Learned estimates of DFT results for real and hypothetical materials (not calculations):

When orthorhombic MnPuO4 [Cmmm] is calculated with ML-r2SCAN meta-GGA, the rigidity modulus is 71 GPa.
When rhombohedral Sc2NiAs2 [R-3m] is calculated with ML-r2SCAN meta-GGA, the formation energy from the elements is -1.2 eV/atom.